# Learned estimates of DFT results for materials that may not exist

* AuAlCa4 (space group P4/mmm, No. 123): ML-r²SCAN spectral reflectance R(λ) at 633 nm 69.9 %
* Zr4Hf2Ge3N3 (space group C2/c, No. 15): ML-r²SCAN resistivity–mean free path product along the best axis 11.9 ×10⁻¹⁶ Ω m²
* Sb2PtSe2 (space group P21/c), at 300 K: ML-r²SCAN+rVV10 percentage of lattice thermal conductivity from wave-like tunnelling 2.1
* AgYMo2O8 (space group I-4): ML-r²SCAN birefringence Δn 0.089